Predictions of a model fitted to DFT for known or invented materials (not first-principles results)

Q: What does ML-r2SCAN+U give for Ta3Mo(AsO4)6 (R3)?
A: The high-frequency edge of the phonon DOS is 1035 1/cm.

Q: What does ML-r2SCAN+U give for Bi2InCrO6 (R3)?
A: The high-frequency edge of the phonon DOS is 642 1/cm.

Task: estimate the ML-r2SCAN result for BeSiF6 (R-3).
Answer: high-frequency edge of the phonon DOS 986 1/cm

Q: What does ML-r2SCAN+rVV10 give for GeTe2 (Ibam)?
A: The high-frequency edge of the phonon DOS is 257 1/cm.

Q: What does ML-r2SCAN+rVV10 give for cubic antiperovskite Sr3AsN?
A: The high-frequency edge of the phonon DOS is 445 1/cm.

Task: estimate the ML-r2SCAN result for Rb2Th(AsO4)2 (Fdd2).
Answer: high-frequency edge of the phonon DOS 922 1/cm

Q: What does ML-r2SCAN+rVV10 give for LaZn3P3 (P63/m)?
A: The high-frequency edge of the phonon DOS is 360 1/cm.

Q: What does ML-r2SCAN+U give for NiCoMnF6 (Cmcm)?
A: The high-frequency edge of the phonon DOS is 525 1/cm.

Task: estimate the ML-r2SCAN+U result for Zn3Ni5O8 (R-3m).
Answer: high-frequency edge of the phonon DOS 567 1/cm

Task: estimate the ML-r2SCAN+U result for CaCrO3 (Pnma).
Answer: high-frequency edge of the phonon DOS 768 1/cm

Q: What does ML-r2SCAN give for Fe3AlGe2 (P6/mmm)?
A: The high-frequency edge of the phonon DOS is 379 1/cm.

Task: estimate the ML-r2SCAN result for CsHClF (P4/mmm).
Answer: high-frequency edge of the phonon DOS 2092 1/cm

Q: What does ML-r2SCAN give for RbGe3NbO9 (P-6c2)?
A: The high-frequency edge of the phonon DOS is 988 1/cm.

Task: estimate the ML-r2SCAN+U result for K2La4O9 (P42/m).
Answer: high-frequency edge of the phonon DOS 817 1/cm

Task: estimate the ML-r2SCAN result for ZnTcO3 (P1).
Answer: high-frequency edge of the phonon DOS 745 1/cm

Task: estimate the ML-r2SCAN result for YNbP (Pnma).
Answer: high-frequency edge of the phonon DOS 342 1/cm